According to ML-DFT-r2SCAN, the scandium–lanthanum anti-site defect pair in lanthanum scandium oxide (La3ScO6) (R-3, No. 148) (charge: 0) has a ΔE for site exchange of a nearby atom pair of 1.3 eV.
At the ML-DFT-r2SCAN level, the gallium–aluminum anti-site defect pair in Ga7Al5 intermetallic (C2/m, No. 12) (charge: 0) shows a ΔE for site exchange of a nearby atom pair of -0.1 eV.
At the ML-r²SCAN+rVV10 level, the lanthanum–tellurium anti-site defect pair in lanthanum telluride (LaTe3) (Cmcm, No. 63) (charge: 0) shows a ΔE for site exchange of a nearby atom pair of 2.1 eV.
According to ML-DFT-r2SCAN, Ga and Pt on each other's sites in FeGaPt (Fddd) (charge: 0) has a ΔE for site exchange of a nearby atom pair of 0.8 eV.
At the ML-DFT-r2SCAN level, the silver–sulfur anti-site defect pair in calcium silver sulfide (Ca6Ag2S) (P2_1/c, No. 14) (charge: 0) shows a ΔE for site exchange of a nearby atom pair of 0.9 eV.
At the ML-DFT-r2SCAN level, the barium–hafnium anti-site defect pair in barium hafnium sulfide (Ba3Hf2S7) (Fmm2, No. 42) (charge: 0) shows a ΔE for site exchange of a nearby atom pair of 3.6 eV.
According to ML-DFT-r2SCAN, the iron–manganese anti-site defect pair in Ti2MnFe intermetallic (Fm-3m, No. 225) (charge: 0) has a ΔE for site exchange of a nearby atom pair of -0.1 eV.
At the ML-DFT-r2SCAN level, the beryllium–lutetium anti-site defect pair in As1 Be1 Lu1 Te1 (P3m1, No. 156) (charge: 0) shows a ΔE for site exchange of a nearby atom pair of 2.1 eV.
At the ML-r²SCAN+rVV10 level, the indium–sulfur anti-site defect pair in Ac1 In1 S1 Se1 (I-4m2, No. 119) (charge: 0) shows a ΔE for site exchange of a nearby atom pair of 2.5 eV.
At the ML-DFT-r2SCAN level, the potassium–lead anti-site defect pair in potassium lead chromium oxide (K2PbCr2O8) (P1, No. 1) (charge: 0) shows a ΔE for site exchange of a nearby atom pair of 0.4 eV.
According to ML-DFT-r2SCAN, the platinum–calcium anti-site defect pair in CaPt3 intermetallic (Pm-3m, No. 221) (charge: 0) has a ΔE for site exchange of a nearby atom pair of 2.2 eV.
According to ML-DFT-r2SCAN, the terbium–titanium anti-site defect pair in terbium titanium oxide (Tb4Ti3O12) (P-1, No. 2) (charge: 0) has a ΔE for site exchange of a nearby atom pair of 1.6 eV.